Estimated by a model fitted to DFT

Within ML-predicted HSE06, a nearest-neighbor N_i–N_O pair in wurtzite BeO is found to have an E_b (Fermi energy at the valence band edge, energy released on pairing) of 1.01 eV.